Task: estimate the ML-r²SCAN result for Ba6Na2Sc3Nb3Bi2O22 (P21).
Answer: r2SCAN electronic dielectric constant 4.8